formula & space group & theory & result \\
\hline
Au2 P2 Se9 Y16 & Cmme, no. 67 & ML-r2SCAN+rVV10 & elastic constant (C33) 133 GPa \\
Cu2MoO6 & P42/mnm & ML-r2SCAN shifted to the HSE06 gap & birefringence at 589 nm 0.54 \\
In1 Mg1 O2 & R3̄m, no. 166 & ML-r²SCAN & hole polaron binding 153 meV \\
Ca1 Co2 Ga2 Mg1 & R3m, no. 160 & ML-r²SCAN & reflectance (450 nm) 45.8 % \\
Be4 Te5 Zn1 & C2, no. 5 & ML-r2SCAN+rVV10 shifted to the HSE06 gap & refractive index at 589 nm (along c) 2.81 \\
H6 Na2 O6 Ru1 & P1̄, no. 2 & ML-r2SCAN+rVV10 & hydrostatic bulk modulus 36 GPa \\
AgAl5S8 & F-43m & ML-r²SCAN & highest polar longitudinal frequency 487 cm-1 \\
Sr15TlTe2Rh12S3 & Pc & ML-r2SCAN+rVV10 & rms Fermi velocity 2.62 ×10⁵ m/s \\